Rough figures, taken from calculations and perturbed at random

[approximate HSE] monoclinic Ga₂O₃, defect pair of Ga-site Ge and O-site C: pair binding energy (energy cost of separating the pair) for (C(O)-Ge(Ga))¹⁻ from C(O)²⁻ + Ge(Ga)¹⁺ = 1.74 eV
[approximate HSE] monoclinic ZrO₂, defect pair of Zr-site Ti and Zr-site Ca (remark: the host may rearrange around Ca_Zr–Ti_Zr(+1); a lower state of Ca_Zr–Ti_Zr(+1) may be missing; the host may rearrange around Ca_Zr–Ti_Zr(0)): transition level ε(1+/0) measured from the VBM = 0.53 eV
[approximate HSE] wurtzite GaN, defect pair of a Ga vacancy and Ga-site Ca (remark: the host may rearrange around Ca_Ga–v_Ga(0); the host may rearrange around Ca_Ga–v_Ga(-1); Ca_Ga–v_Ga can rearrange into a lower defect): transition level ε(0/1-) measured from the VBM = 2.37 eV
[approximate HSE] 2H-AlN, defect pair of Al-site Ti and Al-site Hf: transition level ε(2+/1+) measured from the VBM = 3.05 eV
[approximate HSE] corundum (Al₂O₃), defect pair of Al-site Zn and O-site N (remark: the host may rearrange around N_O–Zn_Al(+3)): pair binding energy (energy cost of separating the pair) for (N(O)-Zn(Al))³⁺ from N(O)³⁺ + Zn(Al)⁰ = 2.17 eV
[approximate HSE] m-HfO₂, defect pair of Hf-site Mg and Hf-site In (remark: the host may rearrange around In_Hf–Mg_Hf(0)): pair binding energy (energy cost of separating the pair) for neutral pair from neutral constituents = 0.98 eV
[approximate HSE] hafnium zirconium oxide HfZrO₄ [Pc], defect pair of an O interstitial and Hf-site Ta, alloy in an ordered configuration: transition level ε(1+/1-) measured from the VBM = 2.25 eV
[approximate HSE] α-quartz SiO2 [P3221], As on Si's site next to Ge on Si's site: pair binding energy (energy cost of separating the pair) for neutral pair from neutral constituents = -0.02 eV
[approximate HSE] zinc-blende BN, B vacancy (remark: v_B(-3) may not be converged): transition level ε(2-/3-) measured down from the CBM = 2.65 eV
[approximate HSE] bixbyite In2O3 [Ia-3], Mg on In's site next to a vacancy of In (remark: Mg_In–v_In(-4) may not be converged): pair binding energy (energy cost of separating the pair) for (Mg(In)-V(In))⁴⁻ from Mg(In)¹⁻ + V(In)³⁻ = -0.89 eV
[approximate HSE] CuAu-I ordered InGaAs₂ [P4̄m2], defect pair of a Ga vacancy and In-site Si, alloy in an ordered configuration (remark: Si_In–v_Ga(0) may not be converged; Si_In–v_Ga can rearrange into a lower defect; v_Ga can rearrange into a lower defect): pair binding energy (energy cost of separating the pair) for (Si(In)-V(Ga))⁰ from Si(In)¹⁺ + V(Ga)¹⁻ = 0.51 eV
[approximate HSE] 4H-SiC, defect pair of C-site S and Si-site Ge: transition level ε(1+/0) measured from the VBM = 2.41 eV
[approximate HSE] ZrSiO4 [I41/amd], La on Zr's site next to P on Si's site: pair binding energy (energy cost of separating the pair) for (La(Zr)-P(Si))¹⁺ from La(Zr)⁰ + P(Si)¹⁺ = 0.26 eV
[approximate HSE] cubic AlAs, Al-site Si (remark: at or just beyond a band edge in HSE06): transition level ε(1+/1-) measured from the VBM = 2.28 eV
[approximate HSE] diamond-cubic Ge [Fd-3m], Al on Ge's site next to N on Ge's site: transition level ε(0/2-) measured from the VBM = 0.29 eV
[approximate HSE] rock-salt MgO, defect pair of a H interstitial defect and O-site F: pair binding energy (energy cost of separating the pair) for neutral pair from neutral constituents = 4.16 eV
[approximate r²SCAN] wurtzite ZnO, interstitial B diffusion, charge state +3: ΔEm for migration in the (0 0 1) plane = 1.43 eV
[approximate HSE] C-type Sc₂O₃, defect pair of a H interstitial defect and Sc-site Al: pair binding energy (energy cost of separating the pair) for neutral pair from neutral constituents = 0.11 eV
[approximate HSE] rhombohedral LiTaO₃, interstitial B diffusion, charge state +3: E_mig along [1 2 1̄] = 1.53 eV
[approximate HSE] Si₂N₂O [Cmc2₁], defect pair of an O vacancy and a N antisite on the O site (remark: at or just beyond a band edge in HSE06): transition level ε(2-/3-) measured from the VBM = 6.23 eV